Estimated by a model fitted to DFT

| formula | system | method | remark | result |
|---|---|---|---|---|
| monoclinic zirconium dioxide | Cu in an interstitial position complexed with an O antisite on the Zr site | surrogate HSE | - | binding energy (positive if they attract) (O_Zr(0) + Cu_i(+2) → O_Zr–Cu_i(+2)) 1.24 eV |
| α-aluminum oxide | substitutional Ti impurity at the Al site complexed with a substitutional Fe impurity at the Al site | ML-estimated HSE | shallow levels aren't counted | transition level above valence band (+2/+1) 0.69 eV |